{"formula": "Mn4SeO3", "sg": "P-43m, no. 215", "case": "diffusion of interstitial oxygen, path: the easiest", "xc": "ML-HSE06 on a learned potential's paths", "E_mig [eV]": 0.72}
{"formula": "zinc gallium oxide", "sg": "Imma, no. 74", "case": "diffusion of interstitial zinc, ion charge: 2, path: the easiest", "xc": "ML-HSE06 on a learned potential's paths", "E_mig [eV]": 0.07}
{"formula": "DyCsS2", "sg": "P6_3/mmc, no. 194", "case": "diffusion of interstitial dysprosium, ion charge: 2, path: the easiest", "xc": "ML-HSE06 on a learned potential's paths", "E_mig [eV]": 1.46}
{"formula": "InGeSiAs", "sg": "I2_12_12_1, no. 24", "case": "diffusion of interstitial indium, ion charge: 3, path: the easiest", "xc": "ML-HSE06 on a learned potential's paths", "E_mig [eV]": 0.47}
{"formula": "barium difluoride", "sg": "P4_2/mnm, no. 136", "case": "fluorine vacancy migration, ion charge: -1, path: the easiest", "xc": "ML-HSE06 on a learned potential's paths", "E_mig [eV]": 0.18}
{"formula": "AgZnGaSe3", "sg": "Cm", "case": "Ag migration by the vacancy mechanism, charge: 1, path: the easiest", "xc": "ML-r2SCAN+rVV10 on a learned potential's paths", "E_mig [eV]": 0.60}
{"formula": "V2Ba3Se3S4", "sg": "P6_3, no. 173", "case": "vanadium vacancy migration, ion charge: 1, path: the easiest", "xc": "ML-r2SCAN+rVV10 on a learned potential's paths", "E_mig [eV]": 1.20}
{"formula": "alpha-AlLuB4", "case": "diffusion of interstitial boron, path: the easiest", "xc": "ML-r2SCAN on a learned potential's paths", "E_mig [eV]": 0.68}
{"formula": "Al2V6Mg2C3", "sg": "P-3m1, no. 164", "case": "vanadium vacancy migration, path: the easiest", "xc": "ML-r2SCAN on a learned potential's paths", "E_mig [eV]": 2.79}
{"formula": "In2TiZr3", "sg": "P4mm, no. 99", "case": "zirconium vacancy migration, path: the easiest", "xc": "ML-r2SCAN on a learned potential's paths", "E_mig [eV]": 0.85}
{"formula": "magnesium selenide", "sg": "F-43m, no. 216", "case": "magnesium vacancy migration, ion charge: 2, path: the easiest", "xc": "ML-HSE06 on a learned potential's paths", "E_mig [eV]": 0.77}
{"formula": "WFe2Pt9", "sg": "P4/mmm", "case": "Pt migration by the vacancy mechanism, path: the easiest", "xc": "ML-r2SCAN on a learned potential's paths", "E_mig [eV]": 1.63}
{"formula": "Fe2TiO5", "sg": "C2/m", "case": "O migration by the vacancy mechanism, path: the easiest", "xc": "ML-r2SCAN on a learned potential's paths", "E_mig [eV]": 0.77}
{"formula": "H6C8N2ClO", "sg": "P2_1/c, no. 14", "case": "nitrogen vacancy migration, ion charge: 2, path: the easiest", "xc": "ML-r2SCAN on a learned potential's paths", "E_mig [eV]": 1.05}
{"formula": "MoLuO3", "sg": "P2_1/c, no. 14", "case": "diffusion of interstitial lutetium, ion charge: 2, path: the easiest", "xc": "ML-HSE06 on a learned potential's paths", "E_mig [eV]": 1.41}
{"formula": "Al3AgAs2S2", "sg": "P-4m2, no. 115", "case": "silver vacancy migration, ion charge: 1, path: the easiest", "xc": "ML-r2SCAN+rVV10 on a learned potential's paths", "E_mig [eV]": 0.51}